Machine-learning estimates, not calculations

Compound; Space group; System; Theory; Result
wurtzite AlN; P63mc; Mn on Al's site next to Ti on Al's site; ML-hybrid DFT (HSE06); pair binding energy (positive = bound) for Mn_Al^0 + Ti_Al^+ ⇌ (Mn_Al–Ti_Al)^+ 0.17 eV
c-elemental silicon; -; complex of a C substitutional and a Mn substitutional; ML-hybrid DFT (HSE06); pair binding energy (positive = bound) for neutral defects 0.58 eV
zinc-blende indium monophosphide; F-43m, cubic; complex of an As dopant on a P site and a Li dopant on an In site; ML-estimated hybrid DFT (HSE06); pair binding energy (positive = bound) for neutral defects 0.55 eV
molybdenite (moly disulfide); P63/mmc, hexagonal; complex of a Cu dopant on a Mo site and interstitial Cr; ML-estimated hybrid DFT (HSE06); pair binding energy (positive = bound) for neutral defects 3.4 eV
monoclinic hafnium(IV) oxide; -; complex of a C dopant on an O site and interstitial vanadium; estimated hybrid DFT (HSE06); pair binding energy (positive = bound) for C_O^+ + vanadium_i^2+ ⇌ (C_O–vanadium_i)^3+ 1.34 eV
4H-carborundum; -; complex of a Ge dopant on a Si site and interstitial Mn; ML-predicted hybrid DFT (HSE06); pair binding energy (positive = bound) for Ge_Si^0 + Mn_i^2+ ⇌ (Ge_Si–Mn_i)^2+ -0.05 eV
HfZrO4 (hafnium zirconate); Pc, monoclinic; complex of a Ta dopant on a Zr site and a Zn dopant on a Hf site, compositionally ordered alloy; surrogate hybrid DFT (HSE06); pair binding energy (positive = bound) for Ta_Zr^+ + Zn_Hf^- ⇌ (Ta_Zr–Zn_Hf)^0 0.39 eV
HfSiO4 (hafnium(IV) silicate); I41/amd, tetragonal; complex of an Al dopant on a Si site and interstitial vanadium; surrogate hybrid DFT (HSE06); pair binding energy (positive = bound) for E_F at the VBM 0.92 eV
zinc-blende SiGe; -; complex of an As dopant on a Si site and a F dopant on a Si site, compositionally ordered alloy; ML-estimated hybrid DFT (HSE06); pair binding energy (positive = bound) for E_F at the VBM -0.21 eV
germanium-I; -; complex of an Al substitutional and an In substitutional; ML-predicted hybrid DFT (HSE06); pair binding energy (positive = bound) for Al_Ge^- + In_Ge^- ⇌ (Al_Ge–In_Ge)^2- -0.64 eV
monoclinic ZrO2; P21/c; La on Zr's site next to P on O's site; ML-hybrid DFT (HSE06); pair binding energy (positive = bound) for La_Zr^- + P_O^7+ ⇌ (La_Zr–P_O)^6+ 1.69 eV
2H-WS2; P63/mmc; interstitial H next to interstitial N; surrogate hybrid DFT (HSE06); pair binding energy (positive = bound) for H_i^+ + N_i^- ⇌ (H_i–N_i)^0 2.6 eV
alpha-aluminum(III) oxide; -; complex of a Fe dopant on an Al site and interstitial Co; ML-hybrid DFT (HSE06); pair binding energy (positive = bound) for Fe_Al^2- + Co_i^- ⇌ (Fe_Al–Co_i)^3- 0.76 eV
alpha-quartz silicon(IV) oxide; P3221, trigonal; complex of a P dopant on an O site and a Sn dopant on a Si site; ML-predicted hybrid DFT (HSE06); pair binding energy (positive = bound) for P_O^+ + Sn_Si^0 ⇌ (P_O–Sn_Si)^+ 1.08 eV
C (carbon); Fd-3m, cubic; complex of a Sb substitutional and interstitial Co; ML-predicted hybrid DFT (HSE06); pair binding energy (positive = bound) for Sb_C^+ + Co_i^- ⇌ (Sb_C–Co_i)^0 2.21 eV
cubic scandium sesquioxide; Ia-3, cubic; complex of a C dopant on a Sc site and a Hf dopant on a Sc site; ML-predicted hybrid DFT (HSE06); pair binding energy (positive = bound) for C_Sc^+ + Hf_Sc^+ ⇌ (C_Sc–Hf_Sc)^2+ 0.33 eV
cubic aluminium arsenide; -; complex of an As self-interstitial and interstitial Fe; ML-hybrid DFT (HSE06); pair binding energy (positive = bound) for E_F at midgap 1.01 eV
hexagonal germanium(IV) oxide; -; complex of a Sr dopant on a Ge site and interstitial H; ML-predicted hybrid DFT (HSE06); pair binding energy (positive = bound) for neutral defects 5.08 eV
α-gallium mononitride; -; complex of a Zr dopant on a Ga site and interstitial Be; ML-estimated hybrid DFT (HSE06); pair binding energy (positive = bound) for Zr_Ga^+ + Be_i^2+ ⇌ (Zr_Ga–Be_i)^3+ -0.85 eV
wurtzite zinc monoxide; -; complex of a La dopant on a Zn site and a Sn dopant on a Zn site; ML-estimated hybrid DFT (HSE06); pair binding energy (positive = bound) for E_F at the VBM -0.81 eV
zircon (ZrSiO4); -; complex of a K dopant on a Si site and a Li dopant on a Zr site; ML-hybrid DFT (HSE06); pair binding energy (positive = bound) for K_Si^+ + Li_Zr^- ⇌ (K_Si–Li_Zr)^0 3.28 eV
h-BN; P63/mmc; interstitial Mn next to interstitial Mn; ML-estimated hybrid DFT (HSE06); pair binding energy (positive = bound) for E_F at the VBM -3.05 eV
β-trisilicon tetranitride; P63/m, hexagonal; complex of a C dopant on a Si site and an In dopant on a Si site; surrogate hybrid DFT (HSE06); pair binding energy (positive = bound) for E_F at the CBM -1.06 eV
CuAu-I ordered InGaAs2; P-4m2; Ag on In's site next to Mg on Ga's site, an ordered alloy; ML-estimated hybrid DFT (HSE06); pair binding energy (positive = bound) for neutral defects 0.16 eV